## tetragonal PrMgAlB₁₆C₂ in P4/mmm, tetragonal
ML-r2SCAN+rVV10 results
shear modulus: 141 GPa

## GaSb/In0.0625Ga0.9375As0.25Sb0.75 on GaSb(001)
ML-HSE06 + spin-orbit coupling results
remark: this method failed a lab check
electron barrier from the first layer into the second: -0.31 eV

## amorphous tin-lanthanum-selenium-sulfur (39 at.% Sn, 20 at.% La, 38 at.% Se and 3 at.% S)
ML-r2SCAN+rVV10 results
remark: a learned potential made the glass
Young's modulus: 36.5 GPa

## copper(111)/single-layer WSSe (S side down)
ML-r2SCAN+rVV10 results
unrelaxed work of separation: 0.84 J/m²

## rhombohedral MgGa₂ZrN₄ in R3̄m, rhombohedral, neutral nitrogen vacancy, N-rich conditions
ML-r²SCAN results
formation energy: 2.69 eV

## hexagonal Ge (germanium) in P6₃/mmc, hexagonal, dilute Ca dopant
ML-r²SCAN results
heat of solution from its element: 0.69 eV

## AlInN₂(010) [wurtzite (10-10)]/barium oxide (100), lattice match 2
ML-r2SCAN+rVV10 results
remark: this method failed a lab check
work of separation: 1.05 J/m²

## Sc2S3 in C2/m, F on S's site
ML-HSE results
remark: further charges may be stable
transition level above valence band (+1/0): 1.93 eV

## monoclinic CsNaBaP₂O₇ in P2₁/c, monoclinic
ML-r²SCAN results
formation energy: -2.74 eV/atom

## orthorhombic Ta₄Si₃ (0 1 0) surface in Cmcm, orthorhombic
ML-RPBE results
adsorption energy of OH by RPBE: -1.03 eV

## amorphous Zr82Y11La7 oxide
ML-r2SCAN with HSE06's shift results
remark: a learned potential made the glass; this method failed a lab check
predicted Tauc gap: 5.15 eV

## Ni(111) on Li2O(111) (antifluorite structure)
ML-r2SCAN+rVV10 results
remark: this method failed a lab check
work of separation: 0.73 J/m²

## amorphous germanium-silicon-tellurium-selenium (18 at.% Ge, 16 at.% Si, 38 at.% Te and 28 at.% Se)
ML-r²SCAN results
remark: a learned potential made the glass
static dielectric constant: 12.3

## tetragonal Ca₄Sn₃O₁₀ (0 0 1) surface in I4/mmm, tetragonal, from the bulk band edges
ML-HSE results
ionization potential: 5.97 eV

## Al(111) on MoO3(100) (molybdite structure)
ML-r2SCAN+rVV10 with HSE06 band edges results
electron barrier: 0.34 eV

## gallium antimonide/In₀.₃₇₅Al₀.₆₂₅As₀.₅Sb₀.₅, coherently strained to (001)-oriented AlAs₀.₆₂₅Sb₀.₃₇₅
ML-HSE06 + spin-orbit coupling results
remark: this method failed a lab check
hole barrier from the first layer into the second: 0.63 eV

## monoclinic SrCdBr₄O₁₂ (0 0 1) surface in P2₁, monoclinic
ML-r²SCAN results
ionization potential: 7.55 eV

## hexagonal Lu₃CuGeSe₇ in P6₃, hexagonal, copper on the lutetium site
ML-HSE results
remark: further charges may be stable
transition level above valence band (0/-1): 0.18 eV

## Cu2CdSiTe4 in I-42m, Se on Si's site
ML-HSE results
remark: further charges may be stable
transition level above valence band (+1/0): 0.23 eV

## hexagonal Rh₂Ir₅ in P6₃/mmc, hexagonal, Ir/Rh site exchange, charge: 0
ML-r²SCAN results
energy to exchange two nearby atoms: 0.04 eV

## a-Si-Sc-Al-Ta-O (cation ratio Si:Sc:Al:Ta = 56:30:10:4)
ML-r²SCAN results
remark: a learned potential made the glass
predicted gap with tail states: 4.25 eV

## AuScSnSeN2 in Cmcm, (100) surface, from the bulk band edges
ML-r²SCAN results
ionization potential: 4.83 eV

## monoclinic Cs₂Te₂S in Cc, monoclinic
ML-G0W0 with spin-orbit coupling results
predicted band gap: 1.87 eV

## Al in Fm-3m, dilute Ag solute
ML-r²SCAN results
heat of solution from its element: 0.21 eV

## NiSb on CdSe(000-1)
ML-r²SCAN results
interface energy: 0.74 J/m²

## lead metastannate/potassium tantalate, coherently strained to (001)-oriented SrTiO₃
an ML model of a dielectric-dependent hybrid + spin-orbit coupling results
remark: this method failed a lab check
electron barrier from the first layer into the second: -0.09 eV

## amorphous Ge34Sb23Te24Se19
ML-r2SCAN+rVV10 results
remark: a learned potential made the glass
formation energy: 0.01 eV/atom

## monolayer WS2 on Os(0001)
ML-r2SCAN+rVV10 with HSE06 band edges results
remark: this method failed a lab check
electron barrier: 0.74 eV

## single-layer molybdenum disulfide/a-Al₀.₈Hf₀.₂O₁.₆ interface
ML-r2SCAN with hybrid band edges results
remark: a learned potential made the glass; this method failed a lab check
electron barrier: 2.34 eV

## trigonal La₂Pd₁₂Si₇ (21̄1̄1) surface in P3̄, trigonal
ML-RPBE results
adsorption energy of H by RPBE: -0.31 eV

## silver(111)/barium oxide (001) interface
ML-r2SCAN+rVV10 results
remark: this method failed a lab check
work of separation: 0.65 J/m²

## titanium silicon carbide on an InAlAs₂(001) substrate
ML-r2SCAN with HSE06 band edges results
remark: this method failed a lab check
electron barrier: 0.42 eV